Estimates, from a fitted model

Columns: ML-estimated compression modulus [GPa]; ML-estimated formation enthalpy [eV/atom]
Sn4FeZr is 95 -0.29
Yb0.9Er0.1 (space group Fm-3m) is 18.6 -0.07
Si5Ir4 is 217 -0.61
Hf2SiV3 is 156 -0.45
Nb0.2Hf0.8C0.87 is 237 -1.02
CsNaH4SO5 is 21.7 -1.46
Co2TiC8Br2O8 is 18.0 -0.89
InNiTi is 128 -0.37
Os3N is 378 0.10
Nb2Pr2N3 is 158 -1.35
Y0.97Nd0.03H1.92 is 81 -0.78
Ti3Ho3Ca3O8 is 125 -3.13
Eu2AsI is 31.5 -1.69
V2CaS6 (space group C222) is 38.7 -1.10
BrNCl4O6 (space group C2/c) is 11.7 -0.10
LaMn0.18Ga0.82O3 is 171 -3.04
ZrSrSi3O9 is 117 -3.36
TiLa2N2O2 is 145 -2.67
Ni3P2S8 is 28.0 -0.42
Cd6Sn7Te20 is 26.8 -0.31
Ti2Nb15O32 is 192 -2.81
Zn0.997Mn0.003SiAs2 is 76 -0.24
TaMnF6 is 11.3 -3.13
LiNa3(IrO3)2 is 94 -1.47